ML-r2SCAN meta-GGA gives BaCa₂Cd₂As₂Se₂ in R-3m a bulk modulus of 49 GPa.